Approximate values from a learned model for materials that may not exist (not first-principles results):

monoclinic MnCe₂S₄ in C2/m, monoclinic | ML-HSE06 hybrid DFT | predicted band gap with SOC: 2.04 eV
(201̄) monoclinic Ga₄HfO₈ surface in C2/m, monoclinic, from the bulk band edges | ML-r2SCAN meta-GGA | electron affinity: 5.38 eV
rhombohedral MgCa₂Cu₂Ge₂ in R3̄m, rhombohedral | ML-r2SCAN meta-GGA | intensity reflection coefficient at 633 nm: 48.0 %
monoclinic Sc₅GeSe₅ in C2/m, monoclinic | ML-r2SCAN meta-GGA | vl: 5.41 km/s